Properties predicted by machine learning for real and hypothetical materials:

Formula & Symmetry & Case & Functional & Remark & Result \\
\hline
Nb$_{3}$Cd$_{4}$Ni$_{12}$Ag$_{8}$ intermetallic & P$\bar{3}$1m, #162 & - & ML-r²SCAN & - & Drude plasma frequency 3.16 eV \\
Si$_{0.78125}$Ge$_{0.21875}$/Si$_{0.4375}$Ge$_{0.5625}$ heterojunction, strained to Si$_{0.75}$Ge$_{0.25}$ (001) & - & - & ML-HSE06 + spin-orbit coupling & this method failed a lab check & valence band offset ΔE$_{v}$ (positive if lower in Si$_{0.4375}$Ge$_{0.5625}$) -0.35 eV \\
BaLaSbO5 & P21/c & - & ML-r²SCAN & - & electronic contribution to the dielectric constant 3.82 \\
I-42d ZnGeAs2(110) on Pnnm CaBr2(010) & - & - & ML-r2SCAN+rVV10 & this method failed a lab check & work of separation W$_{sep}$ 0.34 J/m² \\
HgBeCu2Te4 & I-42m, No. 121 & - & ML-r2SCAN+rVV10 & - & predicted band gap 0.00 eV \\
Cr on ZnTe(001) & - & - & ML-r²SCAN & - & interfacial energy 1.99 J/m² \\
magnesium tantalum oxide (Mg$_{4}$Ta$_{2}$O$_{9}$) & P$\bar{3}$c1, #165 & neutral V$_\text{O}$ defect, oxygen chemical potential at its upper limit & ML-r²SCAN & - & formation enthalpy 6.64 eV \\
ZrIr$_{3}$–diamond(110) interface & - & - & ML-r2SCAN with HSE06 band edges & this method failed a lab check & electron barrier height 4.29 eV \\